Estimates, from a fitted model

Columns: ML-estimated static dielectric constant; ML-estimated Young modulus [gigapascals]
YBrO4 is 9.4 79
Ca4La3GdO10 is 23.6 147
Na16Sb2N8S is 10.0 56
Zr0.46Y0.54O1.91 is 28.6 231
orthorhombic Sr3WN4 (#31) is 12.8 82
monoclinic CaH2Br2O7 (#14) is 6.9 46.3
SrAlTa0.96Nb0.04O5 is 24.3 155